Within ML-HSE06 hybrid DFT, AlOF (space group Cmmm) is found to have a density of 3.48 g/cm3.
K6SbP (space group P-6m2) was studied in ML-r²SCAN+rVV10, where its m_n* parallel to the (001) plane equals 0.202 m0.